Predictions of a model fitted to DFT for real and hypothetical materials:

With ML-r²SCAN+U, we obtain for Co(CrO)2(PO4)2 in P21/c (at 300 K) a lattice contribution to thermal conductivity in the isotopically pure limit of 6.3 W/(m·K).
With ML-r²SCAN+rVV10, we obtain for LiSrLaAs2 in P63mc (temperature: 300) an average LTC at 300 K excluding isotope scattering, from r2SCAN Boltzmann transport calculations of 3.9 W/(m·K).
Calculations on BaSr2CdO4 in Pm with ML-r²SCAN yield an average LTC at 300 K excluding isotope scattering, from r2SCAN Boltzmann transport calculations of 3.3 W/(m·K).
Calculations on In3 La1 Se2 Te4 in P2/c, #13 (at a temperature of 300 K) with ML-r²SCAN yield a lattice contribution to thermal conductivity in the isotopically pure limit of 0.66 W/(m·K).